cesium lutetium oxide CsLuO2 (C2/c, no. 15)
functional: ML-r2SCAN+rVV10
K_0: 50.7 GPa

Zn2AlMg16Sr4Te (I4mm, no. 107)
functional: ML-DFT (r2SCAN)
K_0: 34.5 GPa

intermetallic Ti6MoCo5 (Immm, no. 71)
functional: ML-DFT (r2SCAN)
K_0: 164 GPa

intermetallic Cr2PdAu6 (C2/m, no. 12)
functional: ML-DFT (r2SCAN)
K_0: 146 GPa

intermetallic Zr6MoPd (I4/mmm, no. 139)
functional: ML-DFT (r2SCAN)
K_0: 113 GPa

intermetallic LaSc2Cu9 (I222, no. 23)
functional: ML-DFT (r2SCAN)
K_0: 108 GPa

magnesium chromium niobium oxide Mg2CrNb2O8 (P6_3/mmc, no. 194)
functional: ML-r2SCAN+U
K_0: 159 GPa

Zn2Mg4Sr3Ba3P8 (P1, no. 1)
functional: ML-r2SCAN+rVV10
K_0: 53 GPa

intermetallic TbSn3Bi5 (P4/nmm, no. 129)
functional: ML-r2SCAN+rVV10
K_0: 44.5 GPa

Ba3Mg3Ta4Ni12Sn2 (P63/mmc)
functional: ML-DFT (r2SCAN)
K_0: 75 GPa

platinum tin oxide Pt2SnO6 (P-31m, no. 162)
functional: ML-DFT (r2SCAN)
K_0: 219 GPa

intermetallic Ti7Rh3 (P4/mbm, no. 127)
functional: ML-DFT (r2SCAN)
K_0: 158 GPa

CH8CuN2O5P2 (C2/c, no. 15)
functional: ML-r2SCAN+rVV10
K_0: 35.0 GPa

barium cobalt sulfide BaCo2S4 (Pmmn, no. 59)
functional: ML-DFT (r2SCAN)
K_0: 75 GPa

LaSc2SbTe2W3 (I41/a)
functional: ML-DFT (r2SCAN)
K_0: 101 GPa

C14H10N4O6Mn (P-1)
functional: ML-r2SCAN+rVV10
K_0: 23.6 GPa